All values below are estimates from a machine-learned model of what the named method would give, not calculations or measurements. Some random noise has been added.

The estimated HSE06 functional places the defect-pair binding energy for Ge containing Cl at an interstitial site and the Mo_Ge substitutional defect as nearest neighbours (remark: all defects neutral) at about 1.0 eV.
Estimated HSE06 puts the complex binding energy (sum of the two neutral formation energies minus that of the neutral pair) for one Mg atom in place of a host Ge atom immediately neighbouring an extra Ru atom between lattice sites in Ge (Fd-3m) at 1.8 eV.
If estimated HSE06 is used for a complex of the O-on-Ge substitution and As on the Si sublattice at nearest-neighbour separation in SiGe (F-43m), the resulting pairing energy (isolated neutral defects minus neutral pair, positive if bound) is 1.4 eV.
Density functional theory with estimated HSE06 puts the complex binding energy (sum of the two neutral formation energies minus that of the neutral pair) for Mn on a host lattice site and the Te-on-Ge substitution side by side in Ge at 1.53 eV.
